1. RaSrYTaO6 (No. 148): ML-DFT-r2SCAN r2SCAN electronic dielectric constant 4.16
2. Pb2Sb2O7 (No. 152): ML-DFT-r2SCAN electronic part of the relative permittivity (ε_el) 4.87
3. tetragonal LaNbO4: ML-DFT-r2SCAN electronic part of the relative permittivity (ε_el) 4.25
4. Li3Fe(BO3)2 (No. 15): ML-DFT-r2SCAN electronic part of the relative permittivity (ε_el) 3.38